Learned estimates of DFT results for known or invented materials (not first-principles results)

Task: estimate the ML-r²SCAN result for Au4CeO10Pt2Zr (I4/mmm).
Answer: reflectance at a wavelength of 633 nm 25.7 %

Task: estimate the ML-r²SCAN result for Y2TiAlN (P4/mmm).
Answer: reflectance at a wavelength of 633 nm 50.6 %

Q: What does ML-r²SCAN give for YPt3Ga4 (P4/mmm)?
A: The reflectance at a wavelength of 633 nm is 71.5 %.

Task: estimate the ML-r²SCAN result for Cr5TaW4 (P4/mmm).
Answer: reflectance at a wavelength of 633 nm 58.7 %

Task: estimate the ML-r²SCAN result for GeRh6Sc2Sn3 (R-3m).
Answer: reflectance at a wavelength of 633 nm 49.0 %

Task: estimate the ML-r2SCAN+rVV10 result for CaSe2Y2 (P6_3mc).
Answer: reflectance at a wavelength of 633 nm 48.6 %

Task: estimate the ML-r²SCAN result for GeInPt10Sr2Y2 (R3m).
Answer: reflectance at a wavelength of 633 nm 56.4 %

Q: What does ML-r²SCAN give for Al10Ir3Zn5 (Pnn2)?
A: The reflectance at a wavelength of 633 nm is 54.6 %.

Q: What does ML-r²SCAN give for As8Ru8Ti3 (P4/mmm)?
A: The reflectance at a wavelength of 633 nm is 53.7 %.

Q: What does ML-r²SCAN give for CoNi2Pt (P4/mmm)?
A: The reflectance at a wavelength of 633 nm is 69.3 %.

Q: What does ML-r²SCAN give for Y3Al4 (Cmcm)?
A: The reflectance at a wavelength of 633 nm is 51.5 %.

Q: What does ML-r²SCAN give for Ba8Co3Hf4Rh (Cmm2)?
A: The reflectance at a wavelength of 633 nm is 49.5 %.

Task: estimate the ML-r²SCAN result for Cr2Ga2Mo3Si4Zr (P4/mmm).
Answer: reflectance at a wavelength of 633 nm 52.4 %

Task: estimate the ML-r²SCAN result for Ga3Mg8Pd2PtRh (Pmm2).
Answer: reflectance at a wavelength of 633 nm 63.4 %

Q: What does ML-r²SCAN give for Al5Cu2HfNi2 (Cmmm)?
A: The reflectance at a wavelength of 633 nm is 56.0 %.

Q: What does ML-r²SCAN give for CoGaHf2Mg (P3m1)?
A: The reflectance at a wavelength of 633 nm is 50.9 %.

Task: estimate the ML-r²SCAN result for CuGeRuSr (Pmmm).
Answer: reflectance at a wavelength of 633 nm 48.9 %

Q: What does ML-r²SCAN give for Hf2NiP2 (P6_3/mmc)?
A: The reflectance at a wavelength of 633 nm is 52.0 %.

Task: estimate the ML-r²SCAN result for In4PdY5 (P4/mmm).
Answer: reflectance at a wavelength of 633 nm 55.9 %

Task: estimate the ML-r²SCAN result for Sc2ZrRu5Ge2 (P4/mbm).
Answer: reflectance at a wavelength of 633 nm 48.5 %

Q: What does ML-r²SCAN give for GaMn4Pt (P4/mcc)?
A: The reflectance at a wavelength of 633 nm is 51.5 %.

Task: estimate the ML-r2SCAN+rVV10 result for AuNb2S6 (C2/m).
Answer: reflectance at a wavelength of 633 nm 33.8 %

Q: What does ML-r²SCAN give for BaY2Ga6 (P6/mmm)?
A: The reflectance at a wavelength of 633 nm is 45.8 %.

Task: estimate the ML-r²SCAN result for La3Pt4Rh4Sc (R3m).
Answer: reflectance at a wavelength of 633 nm 60.4 %